Calculated results with some random noise added

We ran approximate hybrid DFT (HSE06) on a pair made of Mg substituting for Si and Ti substituting for Si in 4H-SiC in No. 186 and found that its binding energy for (Mg_Si-Ti_Si)′ formed from Mg_Si′ + Ti_Si× (> 0 is attractive) is 0.26 eV.

We ran approximate hybrid DFT (HSE06) on a pair made of Al substituting for Zr and a F interstitial defect in monoclinic ZrO2 in No. 14 (remark: Al_Zr–F_i(0) can rearrange into a lower defect; Al_Zr–F_i can rearrange into a lower defect) and found that its trap level Et − Ev (-2/0) is 2.32 eV.